Estimates for ideal, clean interfaces

With surrogate r2SCAN+rVV10, we obtain for I41/amd YSi2(103) on Fm-3m ScAs(100) a work of separation (WoS) of 0.94 J/m².
Calculations on P-31m BaSb2O6(10-11) on R-3m CdCN2(01-12) with surrogate r2SCAN+rVV10 yield a work of separation (WoS) of 0.91 J/m².
Calculations on the tetragonal CoSn2(101)/rhombohedral NiS(11-20) interface with surrogate r2SCAN+rVV10 yield a work of separation (WoS) of 1.28 J/m².
Calculations on the tetragonal V3B2(100)/monoclinic Ba2ZnO3(001) interface with surrogate r2SCAN+rVV10 (remark: this method failed a lab check: work of separation) yield a work of separation (WoS) of 2.25 J/m².
With surrogate r2SCAN+rVV10, we obtain for the cubic TbNiSb(110)/orthorhombic Sb2S3(100) interface a work of separation (WoS) of 1.26 J/m².
Calculations on the CsCl-type TbMg(111)/cubic LaAlO3(110) interface with surrogate r2SCAN+rVV10 (remark: this method failed a lab check: work of separation) yield a work of separation (WoS) of 1.66 J/m².
With surrogate r2SCAN+rVV10, we obtain for Pnma GeSe(100) on F-43m AlSb(111)B a work of separation (WoS) of 0.65 J/m².
Calculations on the cubic MgAu(110)/cubic GaP(110) interface with surrogate r2SCAN+rVV10 (remark: this method failed a lab check: work of separation) yield a work of separation (WoS) of 1.18 J/m².
With surrogate r2SCAN+rVV10, we obtain for the orthorhombic Zr3AlN(021)/cubic TmAu(110) interface a work of separation (WoS) of 2.75 J/m².
Calculations on the zircon-structured ZrSiO4(101)–Na(110) interface with surrogate r2SCAN+rVV10 (remark: this method failed a lab check: a work of adhesion's change between two substrates) yield an interfacial cleavage energy of 1.04 J/m².
With surrogate r2SCAN+rVV10, we obtain for the Al2O3(11−20) (corundum type)–La(001) interface (remark: this method failed a lab check: a work of adhesion's change between two substrates) an interfacial cleavage energy of 1.4 J/m².
Calculations on the orthorhombic Pd3Te2(021)/NaCl-type InTe(111) interface with surrogate r2SCAN+rVV10 yield a work of separation (WoS) of 1.55 J/m².